Surrogate-model predictions

Within ML-HSE06, a single Ag atom replacing Si with a single N atom replacing O as its nearest neighbour in HfSiO4 [I41/amd] (remark: shallow levels aren't counted) is found to have a +1/0 level below the conduction band minimum of 4.92 eV.

Ba in place of one Zr atom next to Se at an O site in monoclinic ZrO2 was studied in estimated HSE06 (remark: shallow levels aren't counted), where its +2/0 thermodynamic level below the CBM equals 3.53 eV.

Within ML-estimated HSE06, the Li_C-V_C complex in 3C-SiC (remark: shallow levels aren't counted) is found to have a +3/+2 transition level relative to the CBM (downward) of 2.22 eV.